Rough figures, taken from calculations and perturbed at random

[approximate HSE06] wurtzite AlN, Ti_Al substitutional defect in the first coordination shell of an extra H atom between lattice sites: binding energy at E_F = the conduction band's bottom = 0.29 eV